Estimates, from a fitted model

For each compound: ML-estimated band gap [eV]; ML-estimated bulk modulus B [GPa]
Sr3SnSb2S8: 1.54, 40
Ba4CdS5: 3.14, 47
Hf0.9Ti0.1O2: 4.11, 190
CuInS1.11Se0.89: 1.22, 62
C2SeO2: 3.40, 12
Cu2FeGeS3.99Se0.01: 1.86, 79
LiSc(SeO3)2: 5.52, 41
NaScZrS4: 2.12, 52
PrCBr7: 3.67, 13
KVSb2S6: 1.38, 22
Ba2Ru2O2S3: 0.34, 75
Na4SmFe2O6: 2.29, 79
Ba1.2Ca0.8CdTeO6: 3.63, 120
Ni2AgSbSe4 (I-42m): 0.51, 61
Sr3Si(BiSe4)2: 1.15, 38
K2Si3FeSe8: 2.06, 22